# A fitted model's guesses (not simulated directly)

MgTi$_{4}$O$_{8}$ (space group P1) by ML-r²SCAN => effective mass (holes) 7 m₀
LiGe$_{2}$P$_{3}$ (space group Imm2) by ML-HSE06 + spin-orbit coupling => effective mass (holes) 0.4 m₀
PrCrO3 (space group R-3c) by ML-r2SCAN+U => effective mass (holes) 4 m₀
KLi$_{3}$Np$_{4}$Tl$_{8}$F$_{32}$ (space group P$\bar{1}$) by ML-r²SCAN => effective mass (holes) 18 m₀
SrBa2Te3 (space group P-3m1) by ML-r2SCAN+rVV10 => effective mass (holes) 0.7 m₀
LiMg$_{2}$O$_{4}$ (space group Imma) by ML-r2SCAN+U => effective mass (holes) 4 m₀
SrCa2Cd2S5 (space group R3m) by ML-r2SCAN+rVV10 => effective mass (holes) 1.1 m₀
Sr$_{6}$MgMn$_{3}$O$_{14}$ (space group P1) by ML-r2SCAN+U => effective mass (holes) 13 m₀
RaRu(BO3)2 (space group R-3) by ML-r²SCAN => effective mass (holes) 4 m₀
RbCd(CI3)F (space group P-6c2) by ML-r²SCAN => effective mass (holes) 1.7 m₀
Sr$_{2}$Li$_{6}$Ga$_{3}$Se$_{9}$ (space group Cm) by ML-HSE06 with spin-orbit coupling where it matters, averaged at 300 K, over all directions => avg. m$_{h}$* at the HSE06 level 1.4 m₀
RbLaSnS$_{4}$ (space group P2$_{1}$/m) by ML-r2SCAN+rVV10 => effective mass (holes) 1.0 m₀
AgTiO$_{2}$F$_{2}$ (space group P2$_{1}$/m) by ML-r2SCAN+U => effective mass (holes) 4 m₀
BeHg$_{3}$Se$_{4}$ (space group I$\bar{4}$2m) by ML-r2SCAN+rVV10 => effective mass (holes) 0.6 m₀
Cs2NaGaAs2 (space group Ibam) by ML-r2SCAN+rVV10 => effective mass (holes) 1.2 m₀
Li3Mg2MoO6 (space group C2/m) by ML-r²SCAN => effective mass (holes) 12 m₀